Estimated by a model fitted to DFT

crystal & theory & remark & work of separation [J/m²] \\
\hline
film of hexagonal C (0001) on cubic KMgF₃ (100) & surrogate r²SCAN+rVV10 & this method failed a lab check: work of separation & 0.29 \\
film of orthorhombic P (010) on antiperovskite Na₃OCl (110) & surrogate r²SCAN+rVV10 & - & 0.44 \\
Li₂O (110) with a Tl (0001) overlayer & surrogate r²SCAN+rVV10 & this method failed a lab check: a work of adhesion's change between two substrates & 0.53 \\
film of β-Ta₂N (11-2-1) on fcc Ag (110) & surrogate r²SCAN+rVV10 & - & 2.42 \\
N-terminated Ti₃AlN (001) with a Fe (110) overlayer & surrogate r²SCAN+rVV10 & this method has passed no lab check, and failed one on pairs that react & 3.67 \\
film of rock-salt LiH (100) on tetragonal BaMoO₄ (101) & surrogate r²SCAN+rVV10 & - & 0.48 \\
film of oP₁₀-CrB₄ (100) on cubic Si (110) & surrogate r²SCAN+rVV10 & this method failed a lab check: work of separation & 3.67 \\
film of tetragonal SrGa₄ (103) on orthorhombic Pd₇Se₄ (010) & surrogate r²SCAN+rVV10 & - & 2.42 \\